compound, functional, remark, Young's modulus [GPa]
La20.2Hf12.5Sn4O63.3 glass, ML-r2SCAN+rVV10, a learned potential made the glass, 99
amorphous Sn76Si18S6 oxide, ML-r2SCAN+rVV10, a learned potential made the glass, 101
amorphous Al35Se35S30, ML-r2SCAN+rVV10, a learned potential made the glass, 35.9
Si17.7Al7.8Ti5.7Sc4.2O64.7 glass, ML-r2SCAN+rVV10, a learned potential made the glass, 83
La22Si17.9P1.7O29.2N29.2 glass, ML-r2SCAN+rVV10, a learned potential made the glass, 96
InGeSeS glass (atomic ratio In:Ge:Se:S = 22:14:46:18), ML-r2SCAN+rVV10, a learned potential made the glass, 27.1
GeSbTe glass (atomic ratio Ge:Sb:Te = 51:23:26), ML-r2SCAN+rVV10, a learned potential made the glass, 40.4
amorphous Si74Nb20Bi6 oxide, ML-r2SCAN+rVV10, a learned potential made the glass, 57
amorphous Ag54Pb39Al7 oxide, ML-r2SCAN+rVV10, a learned potential made the glass, 41.1
amorphous Ta12Te88, ML-r2SCAN+rVV10, a learned potential made the glass, 21.1
BiSbS glass (atomic ratio Bi:Sb:S = 27:51:22), ML-r2SCAN+rVV10, a learned potential made the glass, 30.1
Al29.5Sr6.5Hf4.4O59.6 glass, ML-r2SCAN+rVV10, a learned potential made the glass, 119
Si21.7Ti6.1B3.7Sn2.4O66 glass, ML-r2SCAN+rVV10, a learned potential made the glass, 59
amorphous W58H36N6 at 1.798 g/cm³, ML-r2SCAN+rVV10, a learned potential made the glass, 173
Y21.6La18.4O60 glass, ML-r2SCAN+rVV10, a learned potential made the glass, 90
amorphous Ni oxynitride with 47% N, ML-r2SCAN+rVV10, a learned potential made the glass, 107
Al29P5.9Si2.2O62.8 glass, ML-r2SCAN+rVV10, a learned potential made the glass, 124
Ti19.5Al12.8Zr3.2O64.5 glass, ML-r2SCAN+rVV10, a learned potential made the glass, 139
Si24.4Y8.8B6.8O36N24 glass, ML-r2SCAN+rVV10, a learned potential made the glass, 115
"ScCOH glass (atomic ratio Sc:C:O:H = 18:58:10:14, 2.348 g/cc)", ML-r2SCAN+rVV10, a learned potential made the glass, 189
Y21.1Al12.9Si5.1O61 glass, ML-r2SCAN+rVV10, a learned potential made the glass, 113
Al26.6Ca7.9B7.1O58.4 glass, ML-r2SCAN+rVV10, a learned potential made the glass, 101
amorphous Mo66Au8Ni14Si12, ML-r2SCAN meta-GGA, a learned potential made the glass; the modulus is about 15% above a fully relaxed glass's, 171
Zn33.3Ga7.3Sn5O54.3 glass, ML-r2SCAN+rVV10, a learned potential made the glass, 100
Si18.4B14.5P2.5O64.7 glass, ML-r2SCAN+rVV10, a learned potential made the glass, 43.6
CoTaTe glass (atomic ratio Co:Ta:Te = 90:4:6), ML-r2SCAN meta-GGA, a learned potential made the glass; the modulus is about 15% above a fully relaxed glass's, 141
In30.8Sr6.1Sn3.6O59.5 glass, ML-r2SCAN+rVV10, a learned potential made the glass, 97
glassy NiLaP (atomic ratio Ni:La:P = 83:9:8), ML-r2SCAN meta-GGA, a learned potential made the glass; the modulus is about 15% above a fully relaxed glass's, 101
amorphous Ta52Ti41Zr7 oxide, ML-r2SCAN+rVV10, a learned potential made the glass, 102
amorphous Bi45As34Zr21 oxide, ML-r2SCAN+rVV10, a learned potential made the glass, 57
amorphous Si89H11 at 2.167 g/cm³, ML-r2SCAN+rVV10, a learned potential made the glass, 100
W19.2P5.7Na2.2O72.9 glass, ML-r2SCAN+rVV10, a learned potential made the glass, 37.0